Within ML-r2SCAN, LaRhZnSn2 (space group P4/nmm) is found to have a predicted band gap of 0.00 eV. Within ML-r²SCAN+rVV10, monolayer ZrS2 on HfSiS is found to have a unrelaxed work of separation of 0.27 J/m². Within ML-r²SCAN+rVV10 with HSE06 band edges, a film of tetragonal YSi2(001) on Cu2CdSiTe4(001) (remark: this method failed a lab check) is found to have an electron barrier of 0.56 eV. Within ML-r²SCAN+rVV10 with HSE06 band edges, the PbCl2(001)/GeSb2Te4(0001) heterojunction is found to have a valence offset (film less substrate) of -2.50 eV. Within ML-r2SCAN, the (001) surface of YPt2ZnGa (space group I-4m2) is found to have a surface energy of 1.36 J/m². The (10-1) surface of NbMoO2 (space group P21/c) was studied in ML-r2SCAN, where its adsorption energy of H by r2SCAN equals -0.48 eV. V2O5·H2O (space group P1) was studied in ML-r2SCAN, where its bulk modulus equals 43.6 GPa. Ni7MnTa16O48 (space group C2/m) was studied in ML-r²SCAN+U, where its hole mass equals 17.0 m_e. Ba14SrMg (space group Amm2) was studied in ML-r2SCAN, where its bulk modulus equals 9.1 GPa. Mn2P3O10 (space group P2/m) was studied in ML-HSE06, where its electronic permittivity equals 3.45. Within ML-r²SCAN+U and HSE06, CsGdNiO3 (space group Cmcm) is found to have a static permittivity of 12.1. A (105) slab of Sc5Te4Pt (space group Immm) was studied in ML-r2SCAN, where its work function equals 3.40 eV. ScMn4Ge6 (space group Fmm2) was studied in ML-HSE06, where its predicted band gap equals 0.00 eV. a film of 1T'-MoTe2(001) on CaZn2As2(0001) was studied in ML-r²SCAN+rVV10 with HSE06 band edges (remark: this method failed a lab check), where its electron barrier equals 1.37 eV. Within ML-r²SCAN+rVV10, Ni3S2(10-11) deposited on RbNdO2(10-14) (remark: this method failed a lab check) is found to have a work of separation of 0.89 J/m². Neutral V_Cu in Zr4CuP (space group P4/mcc) (Cu-rich) was studied in ML-r2SCAN, where its defect formation energy equals 1.35 eV.